NaGeC₅ (C2/c) by ML-r2SCAN+rVV10 -> estimated band gap 0.0 eV